Machine-learning estimates, not calculations

| formula | method | work per unit area to separate the interface into two free surfaces [J/m2] |
|---|---|---|
| Fd-3m YRh2(110) on R-3m Bi4Se3(0001) | ML-estimated r2SCAN+rVV10 | 1.99 |
| Pbcn Mo2C(010) on Pnnm CuSe2(001) | ML-estimated r2SCAN+rVV10 | 2.89 |